Machine-learning estimates, not calculations

an YPd3 (100)/ZrGe2 (001) stack was studied in estimated r²SCAN+rVV10, where its work of interfacial separation equals 3.12 J/m². a NbGe2 (0001)/Na3As (10-10) stack was studied in estimated r²SCAN+rVV10 (remark: this method failed a lab check: work of separation), where its work of interfacial separation equals 1.01 J/m². a Ni (111)/Cs2SnCl6 (111) stack was studied in estimated r²SCAN+rVV10 (remark: this method failed a lab check: work of separation), where its work of interfacial separation equals 0.88 J/m². a LaPd3 (110)/PdGa (110) stack was studied in estimated r²SCAN+rVV10, where its work of interfacial separation equals 3.06 J/m². a TiAl (001)/SiO2 (001) (I-42d) stack was studied in estimated r²SCAN+rVV10 (remark: this method failed a lab check: work of separation), where its work of interfacial separation equals 2.96 J/m². Within estimated r²SCAN+rVV10, a body-centered cubic W (111)/AlB2 (10-11) stack is found to have a work of interfacial separation of 4.02 J/m². Within estimated r²SCAN+rVV10, a Nb (110)/NbAs (101) stack is found to have a work of interfacial separation of 3.79 J/m². Within estimated r²SCAN+rVV10, a Ta2AlC (0001)/CuAu3 (110) stack is found to have a work of interfacial separation of 4.07 J/m². Within estimated r²SCAN+rVV10, a Th (110)/GeF2 (101) stack (remark: this method failed a lab check: work of separation) is found to have a work of interfacial separation of 3.17 J/m². a PtIn2 (111)/Nb (110) stack was studied in estimated r²SCAN+rVV10, where its work of interfacial separation equals 2.57 J/m². Pm-3m VRh3(100) on R-3m NaN3(01-12) was studied in estimated r²SCAN+rVV10 (remark: this method failed a lab check: work of separation), where its work of interfacial separation equals 0.89 J/m². an Ag2BaSnSe4 (001)/BaSe3 (001) stack was studied in estimated r²SCAN+rVV10, where its work of interfacial separation equals 0.65 J/m². Within estimated r²SCAN+rVV10, Pm-3m HoTl(100) on Pnma Ru2Si(010) is found to have a work of interfacial separation of 3.59 J/m². a CaMoO4 (112)/CaZnF4 (112) stack was studied in estimated r²SCAN+rVV10, where its work of interfacial separation equals 1.12 J/m². Within estimated r²SCAN+rVV10, K(110) on B-ended AlB2(0001) (aluminium diboride structure) (remark: this method has passed no lab check, and failed one on pairs that react) is found to have a work of separation (WoS) of 1.51 J/m². Within estimated r²SCAN+rVV10, a Li (111)/SrMg (111) stack is found to have a work of interfacial separation of 1.1 J/m². Within estimated r²SCAN+rVV10, the TiSi2 (111) (C54 type)/Pb (111) interface (remark: this method has passed no lab check, and failed one on pairs that react) is found to have a work of separation (WoS) of 0.97 J/m². Within estimated r²SCAN+rVV10, a CsICl2 (10-11)/CuInSe2 (101) stack is found to have a work of interfacial separation of 0.65 J/m². Within estimated r²SCAN+rVV10, a NbAu2 (10-10)/SrTe (100) stack (remark: this method failed a lab check: work of separation) is found to have a work of interfacial separation of 1.71 J/m². Within estimated r²SCAN+rVV10, a NbC (100)/Ti3AlC (100) stack is found to have a work of interfacial separation of 2.83 J/m². Within estimated r²SCAN+rVV10, a RuAs2 (010)/LiO (0001) stack is found to have a work of interfacial separation of 2.2 J/m². Im-3m Mo(110) on Fm-3m Co2MnAl(100) was studied in estimated r²SCAN+rVV10, where its work of interfacial separation equals 4.91 J/m². Within estimated r²SCAN+rVV10, the TiSi2 (010) (C54 type)/Pb (001) interface (remark: this method has passed no lab check, and failed one on pairs that react) is found to have a work of separation (WoS) of 1.22 J/m². Pm-3m BaMoO3(100) on P42/mnm IrO2(110) was studied in estimated r²SCAN+rVV10, where its work of interfacial separation equals 2.27 J/m².